Within ML-r²SCAN, La₂Sc₂K₂TeO₁₀ (P2₁/c, #14) is found to have a cohesive energy of 5.72 eV/atom.
VPbKO₄ (P2₁/m, #11) was studied in ML-r²SCAN, where its m*_DOS,h equals 5.2 m0.
Sn₂Fe₃Lu₂O₁₃ (C2/m, #12) was studied in ML-HSE, where its volumetric mass density equals 6.89 g/cc.
ScPd2Au (P4/mmm) was studied in ML-r²SCAN, where its C66 equals 86.8 GPa.
InPt₂Y₂ (Cmmm, #65) was studied in ML-r²SCAN, where its cohesive energy equals 5.55 eV/atom.
Within ML-HSE06 with spin–orbit coupling, the In₀.₆₈₇₅Al₀.₂₅Ga₀.₀₆₂₅As₀.₅P₀.₅/GaAs₀.₀₆₂₅Sb₀.₉₃₇₅ heterojunction, (001) orientation, at the in-plane lattice constant of Zn₀.₅Cd₀.₅Se is found to have a predicted Eg(In₀.₆₈₇₅Al₀.₂₅Ga₀.₀₆₂₅As₀.₅P₀.₅) of 1.39 eV.
Hg₃MgSrO₈ (R3̄m, #166) (T = 300 K) was studied in ML-r2SCAN+U, where its wave-like tunneling share of κL in percent equals 7.4.
RhGaZn₃Se₆ (P2₁, #4) was studied in ML-HSE, where its predicted Eg^dir equals 1.69 eV.
Within ML-r2SCAN+rVV10 shifted to the HSE06 gap, HgCd₁₁Te₂Se₁₀ (P6₃/mmc, #194) is found to have a Δn(λ → ∞) of 0.039.
Within ML-r²SCAN, the neutral vanadium vacancy (Vac_V) in VHo₆S₅ (C2/m, #12) (in the vanadium-rich limit) is found to have an energy of formation with atoms fixed at their unrelaxed positions of 1.22 eV.
Within ML-r²SCAN, Ru₃AgCu₁₂Al₅Nb₃ (F4̄3m, #216) is found to have a current spin polarization of 4 %.
Silver substituting for aluminum (AgAl) in ABW-type AlRbSiO₄ was studied in ML-DD-RSH-CAM (remark: further charges may be stable), where its (0/+1) charge transition level below the CBM equals 6.10 eV.
AlZnHf₆ (P4/mmm, #123) was studied in ML-r²SCAN, where its Fermi-level DOS including spin-orbit effects equals 0.83 per eV per atom.
Within ML-r2SCAN+rVV10, PuNaTlCl₆ (P3̄1c, #163) is found to have a magnetization of 0.153 T.
Within ML-r²SCAN, VHfGe₂ (Pbam, #55) is found to have a predicted E_gap with SO coupling of 0.00 eV.
Within ML-r²SCAN, CuPdRhZn (P3̄m1, #164) is found to have an unscreened plasma energy of the conduction electrons of 4.93 eV.